ML-DFT-r2SCAN predicts that tetragonal Y2Rh5ZnAl2 (space group P4/mbm) has a reflectance (550 nm) of 54.2 %.
ML-r2SCAN+rVV10 with HSE06 band edges predicts that R-3m KLuS2(10-11) on R3c BiAlO3(11-20) has a conduction offset (film less substrate) of 0.98 eV.
ML-DFT-r2SCAN predicts that La8Ti (space group I4/mmm) has a Young's modulus of 35.3 GPa.
ML-r2SCAN+rVV10 predicts that monoclinic Cs4O(SO4) (space group P21/m) has a net magnetic moment of 0.000 μB per atom.